Machine-learning estimates, not calculations

ML-predicted r2SCAN+rVV10 run on polar orthorhombic hafnia-type HfO2 (100)/Ga (010) interface (remark: this method failed a lab check: a work of adhesion's change between two substrates) finished: work of separation = 0.92 J/m²
ML-predicted r2SCAN+rVV10 run on Co2MnSi (111) (Fm-3m)/GaP (111)B (F-43m) interface (remark: this method failed a lab check: work of separation) finished: work of separation = 3.21 J/m²
ML-predicted r2SCAN+rVV10 run on CoPt (101) (P4/mmm)/InTaO4 (010) (P2/c) interface (remark: this method failed a lab check: work of separation) finished: work of separation = 1.4 J/m²
ML-predicted r2SCAN+rVV10 run on Fm-3m Au(100) on P4/mmm NbRu(101) finished: work of separation = 3.57 J/m²
ML-predicted r2SCAN+rVV10 run on CaMg2N2 (0001) (P-3m1)/MgI2 (0001) (P-3m1) interface finished: work of separation = 0.22 J/m²
ML-predicted r2SCAN+rVV10 run on Ti2C (100) (Fd-3m)/PdTe (10-10) (P6_3/mmc) interface finished: work of separation = 2.22 J/m²
ML-predicted r2SCAN+rVV10 run on Pbcn MgTe2O5(010) on P63/mmc InSe(0001) finished: work of separation = 0.24 J/m²
ML-predicted r2SCAN+rVV10 run on ZrN (100) (Fm-3m)/Fe2B (001) (I4/mcm) interface finished: work of separation = 2.67 J/m²
ML-predicted r2SCAN+rVV10 run on BaTe3 (101) (P-42_1m)/BaMg2Sb2 (0001) (P-3m1) interface finished: work of separation = 0.64 J/m²
ML-predicted r2SCAN+rVV10 run on Fd-3m HfMo2(111) on P-421m BaTe3(101) (remark: this method failed a lab check: work of separation) finished: work of separation = 3.03 J/m²
ML-predicted r2SCAN+rVV10 run on TiAl3 (001) (I4/mmm)/Cs (100) (Im-3m) interface finished: work of separation = 0.69 J/m²
ML-predicted r2SCAN+rVV10 run on C (0001) (P6_3/mmc)/Mo2N (101) (I4_1/amd) interface finished: work of separation = 1.37 J/m²
ML-predicted r2SCAN+rVV10 run on C2/m Ni3Sn4(100) on Immm LiC(101) (remark: this method failed a lab check: work of separation) finished: work of separation = 1.45 J/m²
ML-predicted r2SCAN+rVV10 run on R-3m Pt3Te4(0001) on F-43m SiC(111)B (remark: this method failed a lab check: work of separation) finished: work of separation = 0.83 J/m²
ML-predicted r2SCAN+rVV10 run on V3Si (110) (Pm-3n)/LaMg3 (111) (Fm-3m) interface finished: work of separation = 2.79 J/m²
ML-predicted r2SCAN+rVV10 run on I4/m Ga2Te5(100) on I4/mcm TlInSe2(100) finished: work of separation = 0.52 J/m²